Estimated by a model fitted to DFT

ML-predicted r²SCAN+rVV10 gives Be(0001) on Zr-ended ZrB2(0001) (aluminium diboride structure) (remark: this method has passed no lab check, and failed one on pairs that react) a W_sep of 3.95 J/m^2.
ML-predicted r²SCAN+rVV10 predicts that cubic LuNiSb (110)/cubic Lu₂Sn₂O₇ (110) has a W_sep of 1.92 J/m^2.
ML-predicted r²SCAN+rVV10 predicts that R-3m Sr2NBr(10-14) on I-42d AgInSe2(110) has a W_sep of 0.78 J/m^2.
ML-predicted r²SCAN+rVV10 gives tetragonal CdGeAs₂ (100)/tetragonal Ba₂SnO₄ (001) a W_sep of 0.83 J/m^2.
ML-predicted r²SCAN+rVV10 predicts that cubic TiN (100)/orthorhombic V₆Si₅ (110) has a W_sep of 2.39 J/m^2.
ML-predicted r²SCAN+rVV10 predicts that tetragonal CrO₂ (101)/cubic Au (111) has a W_sep of 1.16 J/m^2.
ML-predicted r²SCAN+rVV10 gives cubic BeTe (111)B/trigonal La₂O₃ (011̄1) a W_sep of 1.23 J/m^2.
ML-predicted r²SCAN+rVV10 gives hexagonal Ti (0001)/cubic TiPtSn (100) (remark: this method failed a lab check: work of separation) a W_sep of 3.56 J/m^2.
ML-predicted r²SCAN+rVV10 gives hexagonal V₂AlC (0001)/orthorhombic Cu₂SnTe₃ (010) a W_sep of 2.62 J/m^2.
ML-predicted r²SCAN+rVV10 gives cubic AlAs (110)/tetragonal AlInAs₂ (001) [zincblende (100)] a W_sep of 0.82 J/m^2.
ML-predicted r²SCAN+rVV10 gives P-4m2 CdZnTe2(100) [zincblende (110)] on I41/amd HfSiO4(101) a W_sep of 0.59 J/m^2.
ML-predicted r²SCAN+rVV10 predicts that cubic HoTl (100)/cubic Nb₃Pt (111) has a W_sep of 3.63 J/m^2.
ML-predicted r²SCAN+rVV10 predicts that Au (001) on a Nb₂C (011̄1) substrate (remark: this method has passed no lab check, and failed one on pairs that react) has a W_sep of 3.32 J/m^2.
ML-predicted r²SCAN+rVV10 predicts that hexagonal Hf₅Si₃ (0001)/monoclinic Ca₃WO₆ (001) (remark: this method failed a lab check: work of separation) has a W_sep of 2.06 J/m^2.
ML-predicted r²SCAN+rVV10 gives R-3m B6P(0001) on I41/a CaZnF4(101) a W_sep of 2.54 J/m^2.
ML-predicted r²SCAN+rVV10 predicts that cubic Co₂MnGa (100)/cubic Ti₃AlC (110) has a W_sep of 4.86 J/m^2.
ML-predicted r²SCAN+rVV10 predicts that Al(111) on WO3(−101) (monoclinic tungsten trioxide structure) (remark: this method failed a lab check: a work of adhesion's change between two substrates) has a W_sep of 1.18 J/m^2.
ML-predicted r²SCAN+rVV10 predicts that R-3m SrCN2(01-12) on R-3m Ba3As2O8(01-12) has a W_sep of 1.1 J/m^2.
ML-predicted r²SCAN+rVV10 predicts that hexagonal MoC (112̄0)/tetragonal Ba₂ZnN₂ (001) (remark: this method failed a lab check: work of separation) has a W_sep of 1.77 J/m^2.
ML-predicted r²SCAN+rVV10 gives cubic SrO (100)/tetragonal XeF₂ (101) a W_sep of 0.48 J/m^2.
ML-predicted r²SCAN+rVV10 gives hexagonal TiB₂ (101̄2)/orthorhombic SiSe₂ (010) (remark: this method failed a lab check: work of separation) a W_sep of 2.18 J/m^2.
ML-predicted r²SCAN+rVV10 predicts that tetragonal Mo₂N (001)/rhombohedral Ni₃Se₂ (101̄1) has a W_sep of 2.4 J/m^2.
ML-predicted r²SCAN+rVV10 predicts that W (111) (Pm3̄n)/orthorhombic Li₂PdO₂ (001) (remark: this method failed a lab check: work of separation) has a W_sep of 2.32 J/m^2.
ML-predicted r²SCAN+rVV10 predicts that rhombohedral PtCoO₂ (011̄2)/tetragonal NbAs (103) has a W_sep of 1.7 J/m^2.